Estimates, from a fitted model

# ML-estimated characteristic Debye temperature [K]; ML-estimated shear modulus [GPa]
Sm0.75Gd0.25Si2Au2 is 265 51
Al0.724Ge0.1068Si0.2492Ni2.92 is 461 80
NbTaHf0.05Ti0.95VZr is 234 39
Ba0.85Ir2.4Pt1.6As12 (barium iridium platinum arsenide) is 297 64
LaSi12Ru4 is 553 100
Ta0.6Nb0.4Fe1.23Te3 is 186 21
EuPd2Si1.77Ge0.23 is 263 45
Ti3SnSi2 (titanium tin silicide) is 507 80
NbCd2 intermetallic is 275 55
In2Fe7Ir3S19 (indium iron iridium sulfide) is 316 38
Y2SnGe2 (yttrium tin germanide) is 283 39
In0.8Ga0.2 intermetallic is 129 8
Ca0.92Sr0.08Pd3P (calcium strontium palladium phosphide) is 235 43
Al9Co2Hg intermetallic is 430 60
Cu3W2O9 is 339 41
Rb0.6K0.4C10 is 557 69
TaAlIr2 intermetallic (Fm-3m, cubic) is 294 110
TaSe0.8Te1.2 is 162 24
SmIr1.5Tl0.5 intermetallic is 212 50
HoSiMg4 is 363 35
Ca0.4Sr0.6Pd3P (calcium strontium palladium phosphide) is 226 42
FeSiRh is 399 79
Rb4ZnAgSb3O8 is 215 16
Ce1.68Ba0.32Co3Si5 (cerium barium cobalt silicide) is 433 77